Estimates for ideal, clean interfaces

compound	theory	work of separation [J/m²]
IrGe(001) (Pnma) grown on AuSn(101̄0) (P6₃/mmc)	ML-estimated r2SCAN+rVV10	2.2